Predictions of a model fitted to DFT for possibly hypothetical materials (not first-principles results).

crystal & symmetry & method & optical reflectivity R at 550 nm [%] \\
\hline
Y2TaIrAl & Imm2 & ML-r²SCAN & 50 \\
tetragonal V$_5$Sn$_4$ & I4/m, tetragonal & ML-r²SCAN & 49 \\
tetragonal IrPtZn & I4mm, tetragonal & ML-r²SCAN & 65 \\
monoclinic InSbSe$_4$ & P2/m, monoclinic & ML-r2SCAN+rVV10 & 30 \\
tetragonal K$_2$Cu$_6$P$_5$ & I4/mmm, tetragonal & ML-r²SCAN & 24 \\
hexagonal In$_3$Ru$_3$Sn$_2$Al & P$\bar{6}$2m, hexagonal & ML-r²SCAN & 45 \\
hexagonal BaP$_5$ & P6/mmm, hexagonal & ML-r²SCAN & 35 \\
tetragonal MgGa$_8$Al$_2$ & P4/mmm, tetragonal & ML-r²SCAN & 89 \\